Estimated by a model fitted to DFT

zinc-blende ZnS (space group No. 216), (Ag(Zn) + Ni(i)) complex | ML-DFT-HSE06 | binding energy (positive if they attract) (Fermi level at mid-gap) 0.54 eV
4H-SiC (space group No. 186), (Ni(Si) + O(i)) complex | ML-estimated DFT-HSE06 (remark: shallow levels aren't counted) | transition level above valence band (0/-1) 1.31 eV